Estimates, from a fitted model

Columns: ML-estimated energy gap [electron volts]; ML-estimated hardness [gigapascals]
SmSbO4 is 4.1 7.0
Ce0.91La0.09O1.9 is 3.2 8.6
W3PrN7 is 1.4 11.3
GaP0.7Sb0.3 is 1.7 7.4
K1.96Rb0.04ReF6 (P-3m1) is 3.2 1.76
RuBiSe is 0.33 4.93
K0.2Li1.8SO4 is 7.9 2.35
Nd2.89Lu0.11O4 (Fd-3m) is 4.5 7.2
Bi1.97Sb0.03Te3 is 0.17 1.07
Bi2SnRb3Br13 is 2.5 0.53
Cs1.4K0.6NaYI6 is 3.7 0.70
Sn3VO4F3 is 2.2 3.09
W0.94Ta0.06Se2 is 1.5 4.05
CuW2BaO7 is 2.0 5.5
Be0.06Zn0.94P2Si is 2.2 11.4
SrTaO0.4Te1.6N is 0.76 3.72